A machine-learned model estimated all of the following values to approximate the stated functional; they are not calculations or measurements. Some random noise has been added.

The short answer is that the surrogate DFT-r2SCAN dopant segregation energy (positive if the dopant prefers the semiconductor interior to every interface site) for O at an interstitial site at the buried interface of NbSi2-covered SiGe (001) (remark: an idealized interface) is about -1.6 eV.
We report the surrogate DFT-HSE06 E_bind (positive if bound) for neutral pair from neutral constituents for a Co interstitial defect neighboring a F interstitial defect in zinc-blende GeSi (atomically ordered alloy) as about 0.8 eV.
Here the binding energy (> 0 is attractive) for neutral pair from neutral constituents for a Re(Si)-Hᵢ pair in zinc-blende GeSi (an ordered alloy) is given by surrogate DFT-HSE06 as 2.3 eV.
In surrogate DFT-HSE06, the neutral complex binding energy associated with Cl occupying one Se site directly beside a single Mn adatom in MoSe2 monolayer is 1.1 eV.
In the surrogate DFT-r2SCAN description of a substitutional In atom at the Rh (fcc)/Ge (001) interface (remark: an idealized interface), the best-site segregation energy is about -1.2 eV.
The entry for Ag on B's site next to interstitial Ni in cubic BAs (F-43m) records the surrogate DFT-HSE06 binding energy of the complex (neutral defects, > 0 is attractive) as about 2.4 eV.
Estimated segregation energy per atom (most stable interface position minus a position inside the semiconductor) for the Ti5Ge3/SiGe (110) heterointerface hosting a single Fe interstitial (remark: an idealized interface) (surrogate DFT-r2SCAN): -2.1 eV.
The surrogate DFT-r2SCAN data give the dopant segregation energy for Sb on the Si sublattice at the Si (001) face beneath a layer of amorphous AlO1.29N0.14 (remark: an idealized interface; a learned potential made the glass) as -0.86 eV.
The surrogate DFT-r2SCAN functional places the relaxed work of separation (impurity left on the energetically preferred surface) for Ir (111) deposited over 5.0 atoms of F per square nanometre on Sr-terminated SrHfO3 (010) (remark: not checked against measurements) at about 0.99 J m⁻².
